Approximate values from a learned model for possibly hypothetical materials (not simulated directly)

Crystal; Functional; Remark; Electron barrier [eV]
amorphous Al0.9Be0.1N1.45 on monolayer MoSe2; ML-r2SCAN with hybrid band edges; "a learned potential made the glass; this method failed a lab check"; 1.0